Formula & Space group & Case & Method & Remark & Result \\
\hline
TaNbOs2 & Fm-3m & (331) surface & ML-DFT (r2SCAN) & - & specific surface energy 2.38 J/m2 \\
non-crystalline Ta$_{0.66}$Hf$_{0.19}$Zr$_{0.15}$O$_{x}$ & - & - & ML-r²SCAN with HSE06's shift & a learned potential made the glass; this method failed a lab check & estimated Tauc gap 4.74 eV \\